# Output of a DFT surrogate for materials that may not exist (not first-principles results)

Crystal, Theory, ΔG_seg (bulk → GB) [eV]
yttrium in copper at 400 K, ML-r2SCAN, -1.47